These calculated values have been blurred a little, so none is exact.

The short answer is that the approximate PBE0 E_b (energy cost of separating the pair) for Be_Ga (q = 0) + Mg_Ga (q = 0) ⇌ (Be_Ga-Mg_Ga) (q = 0) for Be on Ga's site next to Mg on Ga's site in β-Ga2O3 (C2/m) is 0.59 eV.
The approximate r²SCAN with HSE06 band edges result for the Φ_Bn of CaGe on ZnO(10-10) (remark: this method failed its lab check) is about 0.09 eV.
Approximate r²SCAN+rVV10 with HSE06 band edges | Ge4As2Te7(0001) [R-3m] grown on PbTe(111) [Fm-3m] | conduction band offset E_c(Ge4As2Te7) − E_c(PbTe) | 0.19 eV
Based on approximate r²SCAN+rVV10 with HSE06 band edges, the Φ_Bp for NiB(110) [Cmcm] on top of TiO2(101) [I41/amd] (remark: this method failed a lab check: a barrier's change between two metals on one substrate) is estimated at 3.70 eV.
For the transition level (+3/+4) above E_v of a nearest-neighbor Ta_Hf–C_O pair in monoclinic hafnium oxide (P21/c), approximate HSE06 yields about 2.61 eV.
With exchange and correlation described by approximate HSE06, the E_b (energy cost of separating the pair) for Fermi level at the host's own trapped hole's level for Ge on Y's site next to Hf on Y's site in cubic Y2O3 (Ia-3) is -0.13 eV.
